ML estimates (not calculations).

We ran ML-r2SCAN+rVV10 with HSE06 band edges on Nb on Mo's site in MoTe2 in P-6m2 (in the growth that favours it most) (remark: further charges may be stable) and found that its formation energy with the Fermi level at midgap is -0.09 eV.

When a Mg_In center in CdIn4P4Se in #160 (Δμ at the growth limit of lowest defect ΔH_f) is calculated with ML-r2SCAN+rVV10 with HSE06 band edges (remark: further charges may be stable), the formation energy with the Fermi level at midgap is 0.80 eV.